Estimates, from a fitted model

Zn2Cu(ClO)2 has an ML-estimated ion-clamped dielectric constant that is 3.7.
Lab notebook, p. 12: Zn3Li2S4O12 (No. 2), ML-estimated band-gap energy = 5.53 eV
Typical value at room temperature, ML-estimated formation enthalpy of Y4Ge4Fe2O17: -2.7 eV/atom
OK so Si3As4 has an ML-estimated elastic stiffness constant C44 of 50 GPa.